Estimates for ideal, clean interfaces

Formula, Functional, Remark, Work of separation [J m-2]
tetragonal CrO2(110) grown on monoclinic Ga2O3(100), ML-r2SCAN+rVV10, this method failed a lab check: work of separation, 0.6